However they are worded, all statements below give machine-learned estimates of the named method's results, not calculations or measurements. Some random noise has been added.

Applied to the Ta_i defect adjacent to an interstitial Nb atom in SiGe, ML-estimated HSE06 gives the binding energy (neutral pair relative to its separate neutral parts, positive if bound) as 1.14 eV.
For an extra Zn atom between lattice sites bound to the SiV cluster in germanium, the trap binding energy (last interstitial only, all species neutral, positive if trapped) at the ML-estimated HSE06 level of theory is 5.1 eV.
For a single Au atom replacing Si with the Ta_i defect as its nearest neighbour in SiGe (F-43m) (remark: all defects neutral), the defect-pair binding energy expected from ML-estimated HSE06 is about 1.8 eV.
With exchange and correlation described by ML-estimated HSE06, the defect-defect binding energy for the nearest-neighbour pair of one Pd atom in place of a host Ge atom and substitutional Ga on the Ge site in SiGe (F-43m) (remark: all defects neutral) is 0.19 eV.
What does ML-estimated HSE06 give for the total binding energy (neutral cluster relative to all its separate neutral parts, positive if bound) of the vacancy-dopant cluster BiSV in germanium? 4.2 eV.
If you need the relaxed film-substrate work of separation for Ir(111) on Pt-ended delafossite-type PtCoO2(0001) with 0.14 ML of Al between them (remark: this method has passed no lab check, and failed one on pairs that react), ML-estimated r2SCAN+rVV10 gives about 4.8 J/m².
The ML-estimated HSE06 prediction for the total vacancy-dopant binding energy of a vacancy with one Mg and three Be on neighbouring lattice sites in silicon (remark: all defects neutral) is 5.8 eV.
For interstitial Ru attached to a complex of one vacancy and four Sn on adjoining lattice sites in Si (Fd-3m), ML-estimated HSE06 gives the interstitial binding energy (relative to the existing neutral cluster and a distant neutral interstitial, positive if bound) as about 1.6 eV.
Next is θ-Al2O3 with N on the O sublattice sitting right next to Cl occupying one O site, where ML-estimated HSE06 puts the pair binding strength (energy by which the neutral pair lies below its separate neutral constituents) at 4.44 eV.
